Estimated by a model fitted to DFT

trigonal SrMg2As2 (0001) grown on rhombohedral KLaO2 (10-14) was studied in surrogate r2SCAN+rVV10, where its work of separation per unit area equals 0.91 J/m².
Within surrogate r2SCAN+rVV10, Al(001) on Ni2Si(210) (Co2Si structure) (remark: this method has passed no lab check, and failed one on pairs that react) is found to have an interface separation energy of 3.18 J/m².
hexagonal VP (10-10) grown on rhombohedral MoB2 (10-14) was studied in surrogate r2SCAN+rVV10, where its work of separation per unit area equals 2.56 J/m².
Within surrogate r2SCAN+rVV10, cubic FeCo (110) grown on trirutile-type Bi2MgO6 (110) (remark: this method failed a lab check: work of separation) is found to have a work of separation per unit area of 4.68 J/m².